Estimates, from a fitted model

# ML-estimated direct bandgap [eV]; ML-estimated thermal conductivity k [W/(m K)]; ML-estimated energy gap [eV]
(CH3AsH3)3Bi2Cl9: 3.67 0.92 2.71
SnNCl: 3.50 8.1 2.51
AlP0.4Si0.6Te3 (R-3, rhombohedral): 1.58 0.95 1.32
Li3BS4: 3.61 2.37 3.36
Cd0.99Zn0.01F2: 8.10 3.68 6.90
Bi2H18P3C3I9: 2.14 1.06 1.32
SrTmAgSe3: 2.44 1.03 2.18
Y3F4: 1.57 2.83 1.05
HgC5N3Rb9I2: 3.15 0.76 2.74
Pb0.32Sr0.68Ti0.995Mn0.005O3: 3.55 2.52 3.15
K2PdN2: 1.87 3.23 1.14
AgAlP2Se6 (C2, monoclinic): 2.19 1.40 2.16
SrHoCuS3: 2.66 1.57 2.51
CuBi1.96Sb0.04I7 (Fd-3m, cubic): 1.50 0.340 1.45
Cs2AgBiCl3.32I2.68: 2.63 0.321 2.28
Ag6HgB2Se7: 1.56 0.235 1.44
Nd3CrO6: 3.59 2.59 2.90
Si3P3Ru: 1.84 11.0 1.76
Ba0.28Sr0.72TiO3: 3.73 4.38 3.35
MgCd3Se4: 2.30 3.23 2.28
Zr0.67Sc0.33O1.9091: 5.18 4.50 5.11
SrLuAgSe3: 2.41 1.04 2.16
SmTl3Se4: 1.33 0.487 0.83
GdCoO3: 2.17 5.6 1.27
Ca(NH2)2: 4.62 6.4 4.48
Al4Si0.94B0.06C4: 3.18 13.0 2.52
Cu0.9Ag0.1Al5S8: 2.74 2.74 2.86
ZnAl0.68Ga1.32O4: 5.53 8.7 5.08
AgIn0.97Sn0.03O2: 2.95 5.3 2.85
Si0.046Sn0.009Ge0.8883Sb0.0567: 0.74 4.63 0.58
Al4As10GaIn5: 1.53 4.98 1.37
Fe3Ag2Sn2S8: 1.27 1.21 1.13